Task: estimate the ML-r2SCAN+rVV10 result for TlPbInBr6 (P-31c).
Answer: electron band mass 0.9 m₀